Machine-learning estimates for known or invented materials (not first-principles results):

We ran ML-HSE06+SOC on Zn0.4375Cd0.5625Se/In0.0625Al0.625Ga0.3125Sb on GaSb(001) (remark: this method failed a lab check) and found that its CBO (second layer − the first layer) is 1.04 eV. When an Al (111) contact to monoclinic HfZrO4 (001) [ferroelectric hafnia (100)] is calculated with ML-r2SCAN+rVV10 with HSE06 band edges (remark: this method failed a lab check), the Schottky barrier Φn is 1.16 eV. When the NiGe (210)–Ir (001) interface is calculated with ML-r2SCAN+rVV10 (remark: this method failed a lab check), the ideal work of separation is 3.86 J m-2. When cubic ZrO2 (110)/Er4Ge3O12 (110) (I-43d) is calculated with ML-r2SCAN+rVV10 with HSE06 band edges (remark: 4f levels left out), the VBO (film − the substrate) is 0.57 eV. We ran ML-r²SCAN on orthorhombic Ti5Co6Pd [No. 65] and found that its formation energy per atom is -0.34 eV per atom. When the La2O3 (0001)–Al3Sc (111) interface is calculated with ML-r2SCAN+rVV10 (remark: this method failed a lab check), the ideal work of separation is 1.08 J m-2. When hexagonal RbCr3S3(10-10) [No. 176] (from the bulk band edges) is calculated with ML-HSE06, the E_vac − E_VBM is 4.03 eV. We ran ML-HSE06 on cubic HfTi3Be2Sn6C8 [No. 216] and found that its estimated band gap Eg is 0.00 eV. When a La_{Ti} center in orthorhombic Ca2La4Zr2Ti3O18 [No. 22] is calculated with ML-HSE06 (remark: further charges may be stable), the (0/-1) charge transition level above the VBM is 0.79 eV. When orthorhombic LaIn2RhSi [No. 71] is calculated with ML-r²SCAN, the plasma frequency ωp is 3.82 eV. When amorphous Si88Sn12 oxynitride with 50% N is calculated with ML-r2SCAN+rVV10 (remark: a learned potential made the glass), the ΔE_form is -1.80 eV per atom. When amorphous HfO2–ZrO2–TiO2 (76 mol% HfO2, 17 mol% ZrO2, 7 mol% TiO2) is calculated with ML-r2SCAN+rVV10 (remark: a learned potential made the glass), the ΔE_form is -3.70 eV per atom. When tetragonal SmCaNi(0 0 1) [No. 129] is calculated with ML-RPBE, the RPBE adsorption energy of N is -1.29 eV. When monolayer PtTe2 on Au(100) is calculated with ML-r2SCAN+rVV10, the unrelaxed W_sep is 1.06 J m-2. We ran an ML model of a dielectric-dependent hybrid+SOC on La0.5Bi0.5LuO3/PbSnO3 on LaScO3(001) (remark: this method failed a lab check) and found that its VBO (first layer − the second layer) is 0.41 eV. We ran ML-r2SCAN and r2SCAN+rVV10 on orthorhombic Sr2CaP2 [No. 59] and found that its εs is 14.8. When CrUO3 [P21/c] (at 300 K) is calculated with ML-r2SCAN+U, the lattice contribution to thermal conductivity in the isotopically pure limit is 5.2 W m⁻¹ K⁻¹. We ran ML-r2SCAN, quasi-harmonic to first order on Zr8CuNiAgRh [P4/mcc] and found that its direction-averaged linear expansion coefficient αL(300 K) computed with the r2SCAN functional is 9.1 ppm/K. When triclinic C14H30CuGe8O2S2 [No. 2] is calculated with ML-r2SCAN+rVV10, the hole mass is 9.5 m_0. When the amorphous Ca0.9Si0.1O1.1/4H-SiC interface is calculated with ML-r2SCAN with hybrid band edges (remark: a learned potential made the glass; this method failed a lab check), the CBO (insulator − the semiconductor) is -0.25 eV. We ran an ML model of the study of a defect (r2SCAN, against HSE06's band edges) on a F_{O} center in monoclinic Sr3H6C3S4O [No. 11] (remark: further charges may be stable) and found that its defect formation energy for a midgap Fermi level, minimized over the allowed atomic chemical potentials is 2.25 eV. When tetragonal CsSnF5 [No. 123] (for T = 300 K) is calculated with ML-r²SCAN, the lattice contribution to thermal conductivity in the isotopically pure limit is 0.89 W m⁻¹ K⁻¹. We ran ML-r2SCAN+rVV10 on tetragonal lead bromide iodide(0 0 1) [No. 129] and found that its E_vac − E_VBM is 6.83 eV. We ran ML-RPBE on tetragonal Mn3Rh4IrPbIn3(0 0 1) [No. 119] and found that its energy of adsorption of CO (GGA-RPBE) is -0.89 eV.